Neither calculated nor measured, every value below is a machine-learned model's estimate of what the named method would find. Some random noise has been added.

The ML-estimated DFT-HSE06 prediction for the binding energy (positive if they attract) (between neutral defects) of the Mn$_\text{Si}$–Bi$_\text{C}$ center in zinc blende silicon carbide is 3.3 eV.
The ML-estimated DFT-HSE06 result for the pairing energy (neutral defects, positive means attraction) of the Cr–vacancy complex (Cr_Ga–V_O) in beta-Ga2O3 (C2/m, No. 12) is -0.4 eV.
Note that the ML-estimated DFT-HSE06 pairing energy (neutral pair from neutral constituents, positive = bound) for the Nb_Ti–Na_i center in anatase (TiO2) is 0.10 eV.
System: the phosphorus-bromine pair (PO–BrO) in bromellite (BeO); functional: ML-estimated DFT-HSE06; pairing energy (neutral pair from neutral constituents, positive means attraction): 5.5 eV.
Note on the yttrium-selenium pair ($\mathrm{Y_{Al}}$–$\mathrm{Se_{O}}$) in theta-Al$_{2}$O$_{3}$: binding energy (neutral pair from neutral constituents, positive means attraction) with ML-estimated DFT-HSE06 is about -0.2 eV.
With the ML-estimated DFT-HSE06 functional, the complex binding energy (neutral defects, positive if bound) for the Zr_i–Ti_i complex in zinc-blende ZnS works out to 2.1 eV.
With ML-estimated DFT-HSE06, the association energy (neutral defects, energy released on pairing) for a Ta-on-B substitution complexed with interstitial vanadium in c-BN is 1.80 eV.
Question: For Nb on Si's site next to Pt on Si's site in HfSiO4 (I41/amd), what is the binding energy (positive if they attract) (between neutral defects) in ML-estimated DFT-HSE06? Answer: 5.2 eV.
Applied to a boron–ruthenium defect pair (B_i–Ru_i) in 3C-carborundum (F-43m), ML-estimated DFT-HSE06 gives the E_bind (neutral defects, energy released on pairing) as 2.0 eV.
ML-estimated DFT-HSE06 binding energy (positive if they attract) (between neutral defects) for the (Se_F + P_F) complex in fluorite calcium fluoride: 3.14 eV.
